Estimates for ideal, clean interfaces

| compound | theory | remark | result |
|---|---|---|---|
| YSe(100) on a CoS2(100) substrate | ML-r2SCAN+rVV10 | - | separation work 2.47 J/m^2 |
| Cr3C2(100) on a MnIr(101) substrate | ML-r2SCAN+rVV10 | - | separation work 4.44 J/m^2 |
| Mo2C(010) on an YPt2(111) substrate | ML-r2SCAN+rVV10 | - | separation work 3.84 J/m^2 |
| CuGaS2(101) on a Ga2AsP(100) [zincblende (110)] substrate | ML-r2SCAN+rVV10 | - | separation work 0.77 J/m^2 |
| Cd(0001) on Sr2TiO4(001) (K2NiF4 type) | ML-r2SCAN+rVV10 | this method failed a lab check: a work of adhesion's change between two substrates | ideal work of separation (W_sep) 0.64 J/m^2 |
| NbAs2(20-1) on a PdGe(111) substrate | ML-r2SCAN+rVV10 | - | separation work 2.16 J/m^2 |
| AlB2(10-12) on a TaTe4(100) substrate | ML-r2SCAN+rVV10 | - | separation work 0.75 J/m^2 |
| Ni3N(10-11) on a BaF2(110) substrate | ML-r2SCAN+rVV10 | this method failed a lab check: work of separation | separation work 1.09 J/m^2 |
| Ir(001) on O-terminated PtCoO2(0001) (delafossite type) | ML-r2SCAN+rVV10 | this method has passed no lab check, and failed one on pairs that react | ideal work of separation (W_sep) 2.85 J/m^2 |
| InI(001) on an YOF(0001) substrate | ML-r2SCAN+rVV10 | - | separation work 0.26 J/m^2 |
| NdS(100) on an InBO3(10-14) substrate | ML-r2SCAN+rVV10 | this method failed a lab check: work of separation | separation work 1.59 J/m^2 |
| Pb(111) on Ta2Si(101) (CuAl2 type) | ML-r2SCAN+rVV10 | this method has passed no lab check, and failed one on pairs that react | ideal work of separation (W_sep) 1.88 J/m^2 |
| Pnma IrGe(101) on P-3m1 Ta2C(01-11) | ML-r2SCAN+rVV10 | - | separation work 3.66 J/m^2 |
| P21/m TaSe3(001) on Pm-3n V3Sb(110) | ML-r2SCAN+rVV10 | - | separation work 3.26 J/m^2 |
| P6222 NbGe2(10-11) on P63/mmc Os(10-10) | ML-r2SCAN+rVV10 | - | separation work 4.15 J/m^2 |
| Ga(010) on ZrO2(−111) (baddeleyite structure) | ML-r2SCAN+rVV10 | this method failed a lab check: a work of adhesion's change between two substrates | ideal work of separation (W_sep) 0.88 J/m^2 |
| PtSi(011) on a WSe2(0001) substrate | ML-r2SCAN+rVV10 | this method failed a lab check: work of separation | separation work 0.57 J/m^2 |
| ScPt(110) on an AgTcO4(112) substrate | ML-r2SCAN+rVV10 | this method failed a lab check: work of separation | separation work 2.88 J/m^2 |
| Pnma TiSi(210) on Fm-3m Rb2O(100) | ML-r2SCAN+rVV10 | this method failed a lab check: work of separation | separation work 0.5 J/m^2 |
| KNdS2(10-14) on a SiS2(010) substrate | ML-r2SCAN+rVV10 | - | separation work 0.21 J/m^2 |
| Au(110) on a PbClF(001) substrate | ML-r2SCAN+rVV10 | this method failed a lab check: work of separation | separation work 0.51 J/m^2 |
| Pnnm PtGe2(110) on P-62m NaO(10-10) | ML-r2SCAN+rVV10 | this method failed a lab check: work of separation | separation work 0.98 J/m^2 |
| fcc Co(111) on a KLaS2(0001) substrate | ML-r2SCAN+rVV10 | this method failed a lab check: work of separation | separation work 0.4 J/m^2 |
| I4/mmm Y2BiO2(103) on I4/mmm ZrAl3(101) | ML-r2SCAN+rVV10 | - | separation work 1.97 J/m^2 |